Estimates, from a fitted model

Columns: ML-estimated highest phonon frequency [cm⁻¹]; ML-estimated volume per atom [Å³]; ML-estimated T_m [K]; ML-estimated formation enthalpy [eV atom⁻¹]; ML-estimated Debye temperature θ_D [K]
LiBa2IO6 | 702 13.69 1600 -2.12 374
KNaCrO4 | 928 15.69 990 -2.03 330
PtF1.6Cl2.4 | 544 19.38 490 -0.87 176
GaYTe2 | 189 29.2 1300 -1.12 207
TaRb3S8 | 488 27.2 970 -1.01 177
PtCs2N2 | 1073 26.7 930 -0.26 143
Fe2Rb3I9 | 194 39.8 730 -0.97 109
KAs3O8 | 1007 13.31 1100 -1.58 395